Approximate values from a learned model for possibly hypothetical materials

With ML-r²SCAN+U, we obtain for strontium zirconium ruthenium oxide (Sr3Zr2RuO9) in C2/m, monoclinic an electron effective mass of 1.16 electron masses.

Calculations on amorphous Ge97Fe3 oxide with ML-r²SCAN (remark: a learned potential made the glass) yield a static dielectric constant of 5.72.

With ML-r²SCAN, we obtain for intermetallic Nb3Mo2Pt in P4/m, tetragonal a plasma frequency of 3.98 eV.

With ML-r²SCAN with HSE06 band edges, we obtain for antisite calcium on the strontium sublattice (CaSr) in SrCaGe2O6 in Pmn2_1, orthorhombic (under the most favorable growth conditions for the defect) (remark: further charges may be stable) a formation energy with Fermi level in mid gap of -0.08 eV.

Calculations on copper vacancy hopping in copper thiophosphate in I-42m, tetragonal (path: the easiest) with ML-r²SCAN on a learned potential's paths yield a migration barrier of 0.77 eV.

With ML-r²SCAN+U, we obtain for barium manganese aluminum fluoride (BaMnAlF7) in C2/c, monoclinic (remark: without LO-TO splitting) a highest zone-center phonon of 654 cm⁻¹.

With ML-r²SCAN, we obtain for the crystalline TiBiN2/a-HfO2 interface, with 7 O/nm² at the interface (remark: a learned potential made the glass) a unrelaxed work of separation of 3.64 J/m².

Calculations on zinc silver arsenide (ZnAgAs) in P4/nmm, tetragonal with ML-HSE yield an estimated band gap of 0.00 eV.

With ML-r²SCAN, we obtain for amorphous Si53B47 oxynitride with 5% N (remark: a learned potential made the glass) a static dielectric constant of 3.71.

Calculations on LiPbI3 in P21/m with ML-r²SCAN+rVV10 yield a hole mass of 1.44 m_e.

Calculations on a (110)-oriented surface of Sc3BC3 in Cmcm, orthorhombic with ML-GGA-PBEsol yield a surface energy of 1.51 J/m².

Calculations on germanium(IV) sulfide in P4_2/nmc, tetragonal with ML-HSE yield an electronic permittivity of 5.52.

Calculations on the In0.125Al0.75Ga0.125As–In0.4375Al0.4375Ga0.125P heterointerface, coherently strained to (001)-oriented In0.962Ga0.038P with ML-HSE06+SOC (remark: this method failed a lab check) yield an electron barrier from the first layer into the second of -0.16 eV.

Calculations on C28H28CuN14 in P-1, triclinic with ML-r²SCAN+rVV10 yield a hole mass of 17.0 m_e.

With ML-r²SCAN, we obtain for the (10-14) surface of ScAl2Au in R-3m a surface energy of 1.30 J/m².

Calculations on MnFe3In4O12 in P63/mmc with ML-r²SCAN+U yield a formation energy of -1.83 eV per atom.

Calculations on a film of LaPb3 on Si(110), with Zr segregation with ML-r²SCAN with HSE06 band edges (remark: this method failed a lab check) yield an electron barrier of 0.52 eV.

With ML-r²SCAN+rVV10 with HSE06 band edges, we obtain for the hexagonal BN(0001)/rhombohedral BiGaO3(11-20) heterojunction a valence offset (film less substrate) of 0.89 eV.

Calculations on Cr2SbTa7F24 in R3m, rhombohedral with ML-HSE06+D3 yield an estimated band gap of 1.45 eV.

With ML-HSE, we obtain for Sr2OBr2 in Ibam, orthorhombic an electronic permittivity of 3.17.

With ML-r²SCAN+U+rVV10, we obtain for sodium perrhenate in P-43m, cubic a shear modulus of 11.0 GPa.

Calculations on cesium sodium zinc fluoride (Cs3Na2ZnF9) in P-3m1, trigonal with ML-r²SCAN, quasi-harmonic to first order yield a mean linear thermal expansion at 300 K by r2SCAN of 27.2 10⁻⁶/K.

Calculations on Sr3Nb2O8 in R-3m (at 300 K) with ML-r²SCAN yield an isotopically pure lattice thermal conductivity of 1.39 W/(m K).

With ML-r²SCAN+rVV10, we obtain for ZrNpNiIrS8 in P-31m, trigonal a shear modulus of 22.8 GPa.